Machine-learning estimates, not calculations

| Crystal | Theory | Remark | Work of separation [J/m²] |
|---|---|---|---|
| film of V₂AlC (0001) [P6₃/mmc] on Zr₃GeO₈ (101) [I4̄2m] | ML-predicted r²SCAN+rVV10 | this method failed a lab check: work of separation | 2.91 |
| film of Bi (011̄2) [R3̄m] on MnPt (101) [P4/mmm] | ML-predicted r²SCAN+rVV10 | - | 1.76 |
| film of Fe₃Al (100) [Fm3̄m] on Cu₃Al (001) [Pmmn] | ML-predicted r²SCAN+rVV10 | - | 3.25 |
| Mg (0001)/PdCoO₂ (011̄1) (delafossite structure) interface | ML-predicted r²SCAN+rVV10 | this method has passed no lab check, and failed one on pairs that react | 3.2 |
| Ga(010) on VB(101) (CrB structure) | ML-predicted r²SCAN+rVV10 | this method has passed no lab check, and failed one on pairs that react | 2.89 |
| film of Zr₂Se (100) [Pnnm] on TbZn (110) [Pm3̄m] | ML-predicted r²SCAN+rVV10 | - | 1.95 |
| P-4m2 AlInP2(112) [zincblende (110)] on F-43m GaAs(110) | ML-predicted r²SCAN+rVV10 | - | 1.85 |
| Fm-3m HoAs(100) on Pm-3m MgAu(110) | ML-predicted r²SCAN+rVV10 | - | 1.16 |
| film of Ta₃B₂ (100) [P4/mbm] on TiW (100) [Fd3̄m] [bcc (100)] | ML-predicted r²SCAN+rVV10 | - | 5.64 |
| film of Ir (100) [Fm3̄m] on CsPbBr₃ (010) [Pnma] | ML-predicted r²SCAN+rVV10 | this method failed a lab check: work of separation | 1.25 |
| Pt (001)/NaF (110) (rock salt structure) interface | ML-predicted r²SCAN+rVV10 | this method failed a lab check: a work of adhesion's change between two substrates | 0.66 |
| Fm-3m HfC(100) on Fm-3m RbI(100) | ML-predicted r²SCAN+rVV10 | this method failed a lab check: work of separation | 0.34 |
| film of Pd₃Sn (110) [Pm3̄m] on Nb₃B₄ (001) [Immm] | ML-predicted r²SCAN+rVV10 | - | 4.12 |
| P63/mcm Mn5Ge3(10-10) on P63/mmc Zr3Al3C5(0001) | ML-predicted r²SCAN+rVV10 | - | 2.18 |
| Pb (111)/MoN (101̄0) (δ-MoN structure) interface | ML-predicted r²SCAN+rVV10 | this method has passed no lab check, and failed one on pairs that react | 0.98 |
| film of V₃Si (100) [Pm3̄n] on Ag₂O (100) [Pn3̄m] | ML-predicted r²SCAN+rVV10 | this method failed a lab check: work of separation | 4.61 |
| film of WC (101̄1) [P6̄m2] on Si (100) [Fd3̄m] | ML-predicted r²SCAN+rVV10 | this method failed a lab check: work of separation | 3.53 |
| film of KBr (100) [Fm3̄m] on Bi₄Si₃O₁₂ (100) [I4̄3d] | ML-predicted r²SCAN+rVV10 | - | 0.51 |
| film of PdGa (100) [P2₁3] on BaAgSb (101̄0) [P6₃/mmc] | ML-predicted r²SCAN+rVV10 | this method failed a lab check: work of separation | 1.2 |
| film of Sb₂Te (0001) [P3̄m1] on Nb₂O₅ (100) [C2/c] | ML-predicted r²SCAN+rVV10 | this method failed a lab check: work of separation | 0.32 |
| film of Ni₃Si (111) [Pm3̄m] on BaMoO₃ (111) [Pm3̄m] | ML-predicted r²SCAN+rVV10 | - | 3.05 |
| film of TiSi (210) [Pnma] on Cd (101̄1) [P6₃/mmc] | ML-predicted r²SCAN+rVV10 | - | 1.71 |
| P63/mcm Zr5Si3(10-10) on P4/nmm CaHCl(001) | ML-predicted r²SCAN+rVV10 | this method failed a lab check: work of separation | 0.74 |
| film of Al (111) [Fm3̄m] on HoN (100) [Fm3̄m] | ML-predicted r²SCAN+rVV10 | this method failed a lab check: work of separation | 1.53 |
| film of ScNi₂ (110) [Fd3̄m] on NiAl (110) [Pm3̄m] | ML-predicted r²SCAN+rVV10 | - | 3.76 |
| P-31c Ti3O(0001) on P63/mmc V2GaC(0001) | ML-predicted r²SCAN+rVV10 | - | 5.22 |
| film of YSi₂ (112̄0) [P6/mmm] on Na₂S (111) [Fm3̄m] | ML-predicted r²SCAN+rVV10 | this method failed a lab check: work of separation | 0.45 |
| film of Cu (100) [Fm3̄m] on K₂S₃ (100) [Cmc2₁] | ML-predicted r²SCAN+rVV10 | this method failed a lab check: work of separation | 1.53 |
| Ir (001)/YTaO₄ (1̄11) (M′-fergusonite structure) interface | ML-predicted r²SCAN+rVV10 | this method failed a lab check: a work of adhesion's change between two substrates | 1.38 |
| film of RhTe (101̄1) [P6₃/mmc] on Ni₃P (110) [I4̄] | ML-predicted r²SCAN+rVV10 | - | 2.3 |
| film of ScGe (001) [Cmcm] on GaAs (100) [F4̄3m] | ML-predicted r²SCAN+rVV10 | this method failed a lab check: work of separation | 1.36 |
| film of CrSb (101̄0) [P6₃/mmc] on Pt (100) [Fm3̄m] | ML-predicted r²SCAN+rVV10 | - | 3.4 |